Estimated by a model fitted to DFT

estimated HSE06 gives the Ni-Al pair (Ni_{i}–Al_{Si}) in 4H-SiC (P63mc, No. 186) an E_bind (isolated defects minus complex) for Fermi energy at mid-gap of 0.4 eV.

ML-predicted HSE06 gives the Nb-Fe pair (NbZr–FeZr) in m-ZrO2 an E_bind (isolated defects minus complex) for Fe_{Zr}²⁻ + Nb_{Zr}⁺ → (Fe_{Zr}-Nb_{Zr})⁻ of 0.56 eV.